Surrogate-model predictions

compound, space group, case, theory, result
MgO, Fm-3m, "Cl migration by the interstitial mechanism, rock-salt, charge -1", surrogate r2SCAN, migration barrier 1.46 eV
CdTe, F-43m, "interstitial Zr [+4], zinc-blende", estimated HSE06, long-range migration barrier 1.49 eV
CaF2, Fm-3m, "vacancy-assisted S on F sites (with V_F) carrying total charge 0, fluorite-type", surrogate r2SCAN, long-range migration barrier 1.81 eV
WS2, P63/mmc, "migration of interstitial Cd, bulk 2H, charge +2", ML-HSE06, migration barrier 0.71 eV
ZnTe, F-43m, "migration of interstitial titanium, zinc-blende, charge +4", ML-estimated r2SCAN, migration energy 1.46 eV
YF3, Pnma, "mobile interstitial Cr [+3], orthorhombic", ML-estimated HSE06, long-range migration barrier 1.89 eV
Al2O3, C2/m, "migration of interstitial Sb, θ-phase, charge +3", estimated r2SCAN, migration barrier 1.42 eV
rutile SnO2, -, interstitial Fe atoms [+1], ML-r2SCAN, migration barrier 0.25 eV
bulk 2H-MoS2, -, Ta interstitial in the +2 charge state, estimated HSE06, long-range migration barrier 1.57 eV
zinc-blende ZnSe, -, "interstitial Ru atoms, q = 0", surrogate r2SCAN, energy barrier for diffusion (excluding formation) 0.94 eV
ZrO2, P42/nmc, "+2 state of interstitial Sn, tetragonal", estimated HSE06, migration enthalpy 1.78 eV
GeO2, P3121, "Br migration by the vacancy mechanism, α-quartz, on O's site, paired with a vacancy of O, charge +3", surrogate HSE06, long-range migration barrier 2.79 eV
Ge, -, "Pd_Ge with a neighbouring V_Ge carrying total charge -2, diamond-cubic", surrogate HSE06, activation energy for migration 1.04 eV
Y2O3, -, "S_O–V_O complex carrying total charge 0, bixbyite", estimated HSE06, kinetic barrier to long-range diffusion 2.9 eV
GaSb, F-43m, "-1 state of Re on Ga moving with a neighbouring V_Ga, zinc-blende", ML-HSE06, kinetic barrier to long-range diffusion 1.96 eV
LiTaO3, R3c, "interstitial Si carrying total charge +4, rhombohedral", ML-estimated r2SCAN, rate-limiting migration barrier 2.45 eV
Cu2O, Pn-3m, "Ga_int in the +3 charge state, cuprite", estimated r2SCAN, hopping barrier for long-range diffusion 0.6 eV
SiC, -, "Hf(Si) diffusing via V(Si), q = -2, 4H", estimated r2SCAN, migration barrier 3.66 eV
InP, -, "C_P–V_P complex carrying total charge 0, zinc-blende", ML-estimated r2SCAN, migration barrier 2.24 eV
Si, Fd-3m, "Ag migration by the interstitial mechanism, diamond-cubic, charge 0", ML-estimated r2SCAN, diffusion barrier 0.36 eV
Y3Al5O12, -, "S atom at an interstitial site, q = -2, garnet", surrogate r2SCAN, hopping barrier for long-range diffusion 1.18 eV
diamond, -, Re_C + V_C complex with charge -1, ML-predicted r2SCAN, migration barrier 7.68 eV
rutile TiO2, -, "diffusing Sn interstitials, q = 0", ML-estimated r2SCAN, migration energy 1.18 eV
wurtzite ZnO, -, interstitial Ru atoms carrying total charge 0, ML-r2SCAN, energy barrier for diffusion (excluding formation) 1.18 eV
TiC, -, "W substituting C and migrating via a C vacancy, rock-salt", estimated r2SCAN, migration barrier 4.55 eV
In2O3, Ia-3, "interstitial Ni atom carrying total charge 0, bixbyite", surrogate r2SCAN, long-range migration barrier 0.91 eV
ZrSiO4, I41/amd, "mobile interstitial As [+3], zircon-type", ML-predicted r2SCAN, migration barrier 1.3 eV
CoSi2, Fm-3m, "vacancy-mediated scandium diffusion, fluorite-type, on Si's site, paired with a vacancy of Si", estimated r2SCAN, migration barrier 2.12 eV